Learned estimates of DFT results for possibly hypothetical materials (not calculations)

Crystal & Symmetry & Case & Functional & Result \\
\hline
Sr2CuOsO6 & Fm-3m & neutral O vacancy defect, under oxygen-rich conditions & ML-r2SCAN & energy of formation 2.9 eV \\
LuTaO4 & P-42_1m & - & ML-r2SCAN & static dielectric constant ε0 33 \\
PtSi/diamond (111) interface & - & - & ML-r2SCAN & interface energy per unit area 3.2 J m-2 \\
Re (0001) on a zinc blende-type SiC (110) substrate & - & - & ML-r2SCAN+rVV10 with HSE06 band edges & ΦBn 0.6 eV \\